Estimated by a model fitted to DFT

{"formula": "diamond cubic Si", "case": "complex of magnesium substituting for silicon and an extra, interstitial nitrogen atom", "xc": "ML-estimated HSE06", "association energy for Mg_Si(-1) + N_i(+1) → Mg_Si–N_i(0) [eV]": 1.85}
{"formula": "cubic BN", "case": "complex of the C_B substitutional defect and Ag substituting for B at nearest-neighbour separation", "xc": "estimated HSE06", "binding energy for Ag_B(-1) + C_B(+1) → Ag_B–C_B(0) [eV]": 1.38}
{"formula": "ZrO2", "case": "Cr(i) [+1], monoclinic", "xc": "estimated HSE06", "long-range migration barrier [eV]": 2.73}
{"formula": "zinc-blende CdTe", "sg": "F-43m", "case": "Ti in place of one Cd atom next to a vacant Te site", "xc": "ML-predicted HSE06", "remark": "shallow levels aren't counted", "position of the +2/0 level above the VBM [eV]": 1.1}
{"formula": "monoclinic HfO2", "case": "fluorine substituting for oxygen paired with niobium replacing a hafnium atom", "xc": "surrogate HSE06", "binding energy for F_O(+1) + Nb_Hf(+1) → F_O–Nb_Hf(+2) [eV]": -0.31}
{"formula": "cubic diamond (C)", "case": "nearest-neighbor pair of the C vacancy and Pd in place of one C atom", "xc": "ML-HSE06", "energy gain upon Pd_C(-1) + v_C(-1) → Pd_C–v_C(-2) [eV]": 8.06}
{"formula": "HfZrO4", "case": "mobile interstitial Mn with charge 0, ordered ferroelectric", "xc": "surrogate HSE06", "migration barrier [eV]": 1.87}
{"formula": "rhombohedral LaAlO3", "case": "nearest-neighbour configuration of Li substituting for Al and substitutional Be on the La site", "xc": "ML-predicted HSE06", "binding energy (positive if they attract) (between neutral defects) [eV]": 1.25}